{"formula": "cubic Bi₂Sn₂O₇(110) deposited on cubic HgF₂(111)", "xc": "ML-r2SCAN+rVV10", "interface dipole barrier [eV]": -0.5}
{"formula": "Ti2Mn3Ge", "sg": "R-3m", "xc": "ML-r2SCAN+rVV10", "energy of cohesion [eV atom⁻¹]": 4.3}
{"formula": "monoclinic SrLa₂HfO₆", "sg": "P2₁/c, No. 14", "xc": "ML-r2SCAN", "Debye temperature θD from the average phonon frequency [K]": 529}
{"formula": "Ru2AuAl", "sg": "P4/mmm", "xc": "ML-r2SCAN", "ΘD [K]": 382}
{"formula": "rhombohedral Ca₂NiPtZn₆", "sg": "R3̄m, No. 166", "xc": "ML-r2SCAN", "Young modulus [GPa]": 66}
{"formula": "rhombohedral ZnTaMn₄", "sg": "R3m, No. 160", "xc": "ML-r2SCAN", "interband contribution to ε2 at 0.75 eV": 56}
{"formula": "tetragonal PrOBr", "sg": "P4/nmm, No. 129", "xc": "ML-HSE06", "refractive index (RI)": 2.0}
{"formula": "monoclinic K₆CrNi₅Mo₄I₂O₃₀", "sg": "C2, No. 5", "xc": "ML-r2SCAN+U shifted to the HSE06 gap", "refractive index n (λ = 589 nm)": 1.9}